ML-HSE06 with spin–orbit coupling predicts that the Hg$_{0.4375}$Cd$_{0.5625}$S$_{0.8125}$Te$_{0.1875}$/In$_{0.4375}$Ga$_{0.5625}$As$_{0.75}$Sb$_{0.25}$ heterojunction, strained to InP (001) (remark: this method failed a lab check) has a conduction band offset (In$_{0.4375}$Ga$_{0.5625}$As$_{0.75}$Sb$_{0.25}$ relative to Hg$_{0.4375}$Cd$_{0.5625}$S$_{0.8125}$Te$_{0.1875}$) of 0.39 eV.
ML-HSE06 with spin–orbit coupling gives the In$_{0.0625}$Ga$_{0.9375}$As$_{0.625}$Sb$_{0.375}$/InGaAs (81.25% In) heterojunction, strained to GaSb (110) (remark: this method failed a lab check) a conduction band offset (In$_{0.8125}$Ga$_{0.1875}$As relative to In$_{0.0625}$Ga$_{0.9375}$As$_{0.625}$Sb$_{0.375}$) of -0.22 eV.
ML-HSE06 with spin–orbit coupling gives GaAs/Si0.25Ge0.75 on GaAs(001) (remark: this method failed a lab check) a conduction band offset (Si$_{0.25}$Ge$_{0.75}$ relative to GaAs) of 0.00 eV.
ML-HSE06 with spin–orbit coupling gives the In$_{0.25}$Al$_{0.6875}$Ga$_{0.0625}$N/AlN heterojunction, strained to AlN (0001) (remark: this method failed a lab check) a conduction band offset (AlN relative to In$_{0.25}$Al$_{0.6875}$Ga$_{0.0625}$N) of 1.51 eV.
ML-HSE06 with spin–orbit coupling predicts that the In$_{0.125}$Al$_{0.8125}$Ga$_{0.0625}$N/AlGaN (37.5% Al) heterojunction, strained to GaN (0001) (remark: this method failed a lab check) has a conduction band offset (Al$_{0.375}$Ga$_{0.625}$N relative to In$_{0.125}$Al$_{0.8125}$Ga$_{0.0625}$N) of -0.14 eV.
ML-HSE06 with spin–orbit coupling gives Al0.8125Ga0.1875As/Si0.28125Ge0.71875 on GaAs(110) (remark: this method failed a lab check) a conduction band offset (Si$_{0.28125}$Ge$_{0.71875}$ relative to Al$_{0.8125}$Ga$_{0.1875}$As) of -0.15 eV.
ML-HSE06 with spin–orbit coupling gives the AlGaAs (75% Al)/ZnMgS (12.5% Zn) heterojunction, strained to GaAs (001) (remark: this method failed a lab check) a conduction band offset (Zn$_{0.125}$Mg$_{0.875}$S relative to Al$_{0.75}$Ga$_{0.25}$As) of 0.06 eV.
ML-HSE06 with spin–orbit coupling gives the InGaAs (75% In)/In$_{0.625}$Al$_{0.375}$As$_{0.75}$Sb$_{0.25}$ heterojunction, strained to InP (001) (remark: this method failed a lab check) a conduction band offset (In$_{0.625}$Al$_{0.375}$As$_{0.75}$Sb$_{0.25}$ relative to In$_{0.75}$Ga$_{0.25}$As) of 0.53 eV.